Machine-learning estimates, not calculations

wurtzite GaN, C$_\text{N}$-Re$_\text{Ga}$ | estimated HSE06 | pair binding energy (positive = bound) for (C$_\text{N}$-Re$_\text{Ga}$)[2+] formed from C$_\text{N}$[0] + Re$_\text{Ga}$[2+]: 1.91 eV
cassiterite (SnO$_2$), N$_\text{O}$-Si$_\text{O}$ | ML-estimated HSE06 | pair binding energy (positive = bound) for E$_F$ = E$_v$ + E$_g$/2: 2.62 eV
C in Fd-3m, Be on C's site next to interstitial Fe | ML-estimated HSE06 (remark: shallow levels aren't counted) | (0/+) level relative to the valence band maximum: 1.39 eV
monoclinic HfO2 in P21/c, Sr on Hf's site next to interstitial Fe | ML-HSE06 | pair binding energy (positive = bound) for n-type limit, E$_F$ = E$_c$: -0.06 eV
In2O3 in Ia-3, P migration by the vacancy mechanism, bixbyite, on O's site, paired with a vacancy of O, charge +3 | ML-estimated HSE06 | migration barrier: 2.1 eV
3C-SiC, As$_\text{C}$-Va$_\text{Si}$ | estimated HSE06 (remark: shallow levels aren't counted) | (0/+) level relative to the valence band maximum: 0.47 eV
BAs in F-43m, Zr migration by the interstitial mechanism, zinc-blende, charge 0 | ML-estimated HSE06 | migration barrier: 2.04 eV
Al2O3 in R-3c, As migration by the vacancy mechanism, corundum, on O's site, paired with a vacancy of O, charge +1 | ML-estimated r2SCAN | migration barrier: 2.98 eV
zinc blende SiGe in No. 216, Nb$_\text{Ge}$-Va$_\text{Ge}$, ordered alloy | surrogate HSE06 (remark: shallow levels aren't counted) | (0/+) level relative to the valence band maximum: 0.13 eV
monoclinic hafnium zirconium oxide (HfZrO$_4$) in No. 7, B$_\text{Zr}$-H$_\text{i}$, ordered alloy | estimated HSE06 | pair binding energy (positive = bound) for (B$_\text{Zr}$-H$_\text{i}$)[2+] formed from B$_\text{Zr}$[+] + H$_\text{i}$[+]: 0.95 eV
orthorhombic YF$_3$ in No. 62, Sb hopping between interstitial positions, +3 charge state | estimated r2SCAN | migration barrier: 1.64 eV
diamond cubic Si, Re$_\text{Si}$-Na$_\text{i}$ | surrogate HSE06 | pair binding energy (positive = bound) for (Re$_\text{Si}$-Na$_\text{i}$)[2+] formed from Re$_\text{Si}$[+] + Na$_\text{i}$[+]: -0.08 eV